These calculated values have been blurred a little, so none is exact

Formula & Space group & Case & Functional & Result \\
\hline
monoclinic HfO2 & P21/c & S on O's site next to Sr on Hf's site & approximate HSE06 & binding energy (positive if they attract) (Fermi level at the conduction band's bottom) 0.71 eV \\
β-Si3N4 & P63/m & C on Si's site next to C on Si's site & approximate HSE06 & binding energy (positive if they attract) (Fermi level at mid-gap) -0.09 eV \\